Estimates, from a fitted model

For Er1.2Gd0.8Mn2O7: ML-estimated bandgap ≈ 3.14 electron-volts
For rubidium bismuth chloride (Rb3Bi2Cl9): ML-estimated bandgap ≈ 2.98 electron-volts
For terbium vanadium sulfide (TbVS3): ML-estimated incompressibility ≈ 100 gigapascals
For zirconium gallium carbide (Zr3Ga4C6) (R3m): ML-estimated lattice constant a ≈ 0.277 nm
For S1.6Sn2Se0.4SbCl3: ML-estimated bandgap ≈ 1.95 electron-volts
For R-3 Br1.5Cl1.5Co: ML-estimated c-axis length ≈ 14.34 ångströms
For calcium manganese phosphide (Ca3Mn2P4): ML-estimated thermal conductivity ≈ 0.0136 W/(cm K)
For iron tantalum phosphide (Fe0.04Ta0.96P0.83): ML-estimated lattice component of the thermal conductivity ≈ 10.2 W/mK
For lithium copper nitride (Li0.2Cu0.8N0.87): ML-estimated thermal conductivity ≈ 0.079 W/(cm K)
For As2Se: ML-estimated highest Γ-point phonon frequency ≈ 260 cm^-1
For Pna2_1 LiYSe2O6: ML-estimated thermal conductivity ≈ 0.0154 W/(cm K)
For cesium gold chloride (CsAu2Cl7): ML-estimated bandgap ≈ 2.14 electron-volts